Properties predicted by machine learning for real and hypothetical materials:

ML-r²SCAN run on Ti3Hf (#166), (10-14)-oriented surface finished: work function = 3.56 eV
ML-HSE06 run on CoMnSrAs2 (#119) finished: predicted band gap = 0.00 eV